amorphous Al41Si31B15P13 oxynitride with 50% N was studied in ML-r2SCAN+rVV10 (remark: a learned potential made the glass), where its density equals 2.8 g/cm³. Within ML-r2SCAN meta-GGA, the Sc2Pt/β-Ga2O3(001) metal-semiconductor junction is found to have an interface energy of -4.3 J/m². Within ML-r2SCAN meta-GGA, Cd3Sn on amorphous ZrO2 (remark: a learned potential made the glass; this method failed a lab check) is found to have an effective work function of 4.0 eV. Within ML-r2SCAN meta-GGA, Zn8Cu16Ge7TeS32 (space group P-4) is found to have an energy of formation of -0.5 eV per atom. A dilute Ge dopant in C (carbon) (space group P6_3/mmc) was studied in ML-r2SCAN+rVV10, where its heat of solution from its element equals 6.0 eV. 74.9CaO–18.2SiO2–7Ta2O5 glass (mol%) was studied in ML-r2SCAN with HSE06's shift (remark: a learned potential made the glass; this method failed a lab check), where its estimated Tauc gap equals 5.3 eV. Within ML-r2SCAN meta-GGA, Ca3SiH2 (space group Cmcm) is found to have an electronic permittivity of 11. Within an ML model of a dielectric-dependent hybrid+SOC, the junction between SrHfO3 and BaxPb1−xTiO3 (x = 0.5) (substrate: Ba0.5Sr0.5TiO3(001)) (remark: this method failed a lab check) is found to have an electron barrier from the first layer into the second of -2.4 eV. Within ML-r2SCAN meta-GGA, Hf2Pd2Au (space group Cmcm) is found to have an estimated band gap of 0.0 eV. The C–Zr exchange defect in Zr4HfC4 (space group C2/c) (charge: 0) was studied in ML-r2SCAN meta-GGA, where its energy to exchange two nearby atoms equals 12.4 eV. C13H10O3S4 (space group P-1) was studied in ML-HSE06 hybrid DFT, where its electronic permittivity equals 3.5. A Br vacancy in Rb2SeBr6 (space group P4/mnc) was studied in ML-HSE06 hybrid DFT (remark: further charges may be stable), where its transition level above valence band (+1/0) equals 1.4 eV.